Estimates, from a fitted model

Columns: ML-estimated thermal conductivity [W m⁻¹ K⁻¹]; ML-estimated formation enthalpy [eV/atom]; ML-estimated melting temperature [K]; ML-estimated Debye temperature [kelvin]
Bi4Pt3 15.8 -0.28 970 160
KGe3I7 0.460 -0.51 550 120
BaTb2O4 1.98 -3.6 2400 370
K2PtO3 3.56 -1.3 1200 290
Tl2InAgGeSe5 0.304 -0.41 870 150
K3La(BO3)2 1.50 -2.8 1500 350
Nb4GeTe4 1.21 -0.53 1600 230
PrFe4Sn12 7.0 -0.15 1100 270
La6As3Be14 8.3 -0.46 1800 410
SrCaYSbO6 2.68 -3.0 2400 500
Ti0.97Te0.03O2 5.7 -3.2 2000 700
Sr4DyB3O10 [Cm, monoclinic] 1.51 -3.3 1800 410
Ca0.7Nd0.3Ge 10.8 -0.77 1600 310
La3AlCBr3 4.59 -1.5 1400 230
Al0.8Ga0.2N 27.3 -1.5 2500 850
Co3CdF11 2.53 -2.2 900 310
RhNiB 18.0 -0.34 1500 420
Mg2.8Mn0.2V2O8 4.39 -2.8 1500 590
Yb3Ga5O12 5.9 -2.9 2100 510
Mn5Si0.93As0.07B2 10.4 -0.39 1700 590
PrSbRu 7.4 -0.79 1800 250
SrCa2Sb2 2.97 -1.2 1600 220
Sc3Ni2Sb4F33 1.67 -2.8 750 290
Zn0.92Be0.08Se [F-43m, cubic] 6.1 -0.9 1600 280